Surrogate-model predictions

ML-hybrid DFT (HSE06) gives a Ga dopant on a C site adjacent to a Fe interstitial (Ga_C–Fe_i) in 4H-SiC (remark: shallow levels aren't counted) a (0/-) CTL above the VBM of 2.75 eV.